crystal & space group & system & functional & remark & result \\
\hline
In$_{3}$GaO$_{6}$ & R$\bar{3}$ & interstitial H (H$_\text{i}$) & an ML model of the study of a defect (r2SCAN, against HSE06's band edges, with one trapped carrier's self-interaction removed) & further charges may be stable & energy of formation of the defect with the Fermi energy at the gap centre, in the growth limit that favours it -0.27 eV \\
GaP & P6$_{3}$mc & Ga-on-P antisite (Ga$_\text{P}$), Δμ at the growth limit of lowest defect ΔH$_{f}$ & ML-r2SCAN with HSE06 band edges & further charges may be stable & formation energy (E$_{F}$ = E$_{g}$/2) 1.50 eV \\
PtSi$_{3}$As$_{2}$ & P1 & interstitial H (H$_\text{i}$), Δμ at the growth limit of lowest defect ΔH$_{f}$ & ML-r2SCAN with HSE06 band edges & further charges may be stable & formation energy (E$_{F}$ = E$_{g}$/2) 1.33 eV \\
Ca2CdSe3 & C2/c & O on Se's site, in the growth that favours it most & ML-r2SCAN with HSE06 band edges & further charges may be stable & formation energy (E$_{F}$ = E$_{g}$/2) 1.38 eV \\